Values estimated by a neural network for known or invented materials (not calculations):

Al11Zn3Re20Rh in P2/m by ML-DFT (r2SCAN) -> plasma frequency 2.90 eV
monoclinic ZrAg₆MoPd₆N₂ in Pm by ML-DFT (r2SCAN) -> plasma frequency 3.43 eV
tetragonal Si₂CuY₃Al₄ in P-4m2 by ML-DFT (r2SCAN) -> plasma frequency 3.43 eV
monoclinic Ba₃Mg₂Zn₄ in C2/m by ML-DFT (r2SCAN) -> plasma frequency 3.02 eV
hexagonal Sc₃NiIr₂Al₃ in P-62m by ML-DFT (r2SCAN) -> plasma frequency 3.94 eV
monoclinic LiNb₃Rh₆ in P2₁/m by ML-DFT (r2SCAN) -> plasma frequency 2.45 eV
TiZr2C3 in P-3m1 by ML-DFT (r2SCAN) -> plasma frequency 3.53 eV
trigonal Ba₄Zn₃In₁₈Cu₃Sn₄ in P3m1 by ML-DFT (r2SCAN) -> plasma frequency 3.50 eV
Ta7Nb8IrC16 in P-1 by ML-DFT (r2SCAN) -> plasma frequency 4.35 eV
orthorhombic LaAu₅Ga₂ in Immm by ML-DFT (r2SCAN) -> plasma frequency 5.03 eV
trigonal Cu₄AlC₂P in P-3 by ML-DFT (r2SCAN) -> plasma frequency 4.42 eV
tetragonal Sc₃MgTi₄ in I4/mmm by ML-DFT (r2SCAN) -> plasma frequency 1.99 eV
hexagonal Mg₂₅Ni₂Ag₆Pt₁₂ in P-6c2 by ML-DFT (r2SCAN) -> plasma frequency 4.29 eV
rhombohedral Mg₃Rh₄Ga in R-3m by ML-r²SCAN, from the Fermi surface -> mean plasma frequency 6.18 eV
rhombohedral YCoNi₉MoIr₂ in R-3m by ML-DFT (r2SCAN) -> plasma frequency 2.74 eV
monoclinic MnPuHfS₄ in Cm by ML-DFT (r2SCAN) -> plasma frequency 0.56 eV
tetragonal Ti₂Ni₂In in P4/mbm by ML-DFT (r2SCAN) -> plasma frequency 3.33 eV
trigonal Ti₃GaCu₄Si₈ in P3m1 by ML-DFT (r2SCAN) -> plasma frequency 3.23 eV
tetragonal Y₂BiFe in P4/mmm by ML-DFT (r2SCAN) -> plasma frequency 3.55 eV
trigonal AuTl₂Sn₃ in P-3m1 by ML-DFT (r2SCAN) -> plasma frequency 6.51 eV
cubic Nb₃SiO₆F₆ in Im-3m by ML-DFT (r2SCAN) -> plasma frequency 2.51 eV
Ti18Co2CuPd15 in Pmmm by ML-DFT (r2SCAN) -> plasma frequency 3.36 eV
hexagonal ThTcCo₃ in P-6m2 by ML-DFT (r2SCAN) -> plasma frequency 2.46 eV
hexagonal V₃MnGa₃Ge₂ in P-62m by ML-DFT (r2SCAN) -> plasma frequency 1.51 eV